Crystal, Symmetry, Case, Functional, Remark, (+1/0) defect level above the top of the valence band [eV]
PbO, P4/nmm, F atom occupying an O lattice site (F_O), ML-HSE06 hybrid DFT, further charges may be stable, 1.93
CaAlF5, C2/c, Si atom occupying an Al lattice site (Si_Al), ML-HSE06 hybrid DFT, further charges may be stable, 7.74
ZnGaAlAs2S, P3m1, interstitial H, ML-HSE06 hybrid DFT, further charges may be stable, 0.95
TbBi2O4Br, P4/mmm, Sc atom occupying a Tb lattice site (Sc_Tb), ML-HSE06 hybrid DFT, further charges may be stable; 4f levels left out, 0.06
AgInTeSe, Cc, F on Te's site, ML-HSE06 hybrid DFT, further charges may be stable, 0.94
C18H10Cl2O2, P-1, C self-interstitial (C_i), ML-r2SCAN with HSE06 band edges, further charges may be stable, 1.10
Rb2VO2(PO4), P-1, Mo on P's site, ML-HSE06 hybrid DFT, further charges may be stable, 3.04
BaHf5O11, P21/c, P atom occupying an O lattice site (P_O), ML-HSE06 hybrid DFT, further charges may be stable, 3.18
Tl2TcClF5, I4mm, F-on-Tl antisite (F_Tl), ML-r2SCAN with HSE06 band edges, further charges may be stable, 0.82
LiGe2P3, Cmc21, P vacancy (V_P), ML-r2SCAN with HSE06 band edges, further charges may be stable, 0.49
Ba3In2Sb4, C2/c, In self-interstitial (In_i), ML-r2SCAN+rVV10 with HSE06 band edges, further charges may be stable, 0.80
Si, Fd-3m, P on a lattice site (P_Si), ML-r2SCAN with HSE06 band edges, further charges may be stable, 1.10
KTbS2, R-3m, S vacancy (V_S), ML-r2SCAN+rVV10 with HSE06 band edges, further charges may be stable; 4f levels left out, 2.84
BaCu2GeSe4, P3121, Cr atom occupying a Cu lattice site (Cr_Cu), ML-r2SCAN+rVV10 with HSE06 band edges, further charges may be stable, 0.75
LaSiP3, P21/c, Ge atom occupying a P lattice site (Ge_P), ML-r2SCAN with HSE06 band edges, further charges may be stable, 0.17
ScWN3, P21/m, O atom occupying a N lattice site (O_N), ML-HSE06 hybrid DFT, further charges may be stable, 2.27